| Compound | Space group | Functional | Estimated smallest valence-to-conduction band separation at the same k-point [eV] |
|---|---|---|---|
| In3Mg2CaP6N15 | #8 | ML-GW (G0W0@r2SCAN) | 3.9 |
| CuFeAuF6 | C2/c | ML-DFT-r2SCAN | 0.6 |